Formula  Symmetry  System  Functional  Remark  Result
non-crystalline SbSeS (atomic ratio Sb:Se:S = 12:61:27)  -  -  ML-r2SCAN+D3  a learned potential made the glass  formation energy 0.0 eV/atom
non-crystalline Si–Zr–B–O (15.2 at.% Si, 12.4 at.% Zr, 6.9 at.% B and 65.5 at.% O)  -  -  ML-r2SCAN with HSE06's shift  a learned potential made the glass; this method failed a lab check  estimated Tauc gap 5.7 eV
ThSe(100)/OsAs2(101) interface  -  -  ML-r2SCAN+rVV10  this method failed a lab check  work of separation 2.4 J/m²
WRe  P4/nmm  (103) surface  ML-r2SCAN  -  adsorption energy of CO by r2SCAN -2.4 eV
SrY5Ag6Te4O6  Im-3m  -  ML-r2SCAN+rVV10  -  estimated band gap 0.0 eV
Ba10Th5Ta8W2N30  I4/m  -  ML-r2SCAN  -  energy of formation -1.4 eV per atom
NiPdZnIn  F-43m  -  ML-PBEsol  -  energy of formation -0.3 eV per atom
NaSrBS3  Pnma  -  ML-HSEsol  without LO-TO splitting  top optical phonon 890 cm⁻¹
Ta(111) contact to 1L-ZrSe2  -  -  ML-r2SCAN+rVV10  -  unrelaxed work of separation 2.2 J/m²
Na2TcPb  P4/nmm  -  ML-r2SCAN  -  plasma frequency 3.3 eV
amorphous Ti92Sn8 oxide  -  -  ML-r2SCAN+rVV10  a learned potential made the glass  Young's modulus 124 GPa
PaSc3Os4(101) slab  P4/mmm  -  ML-r2SCAN  -  surface energy 2.3 J/m²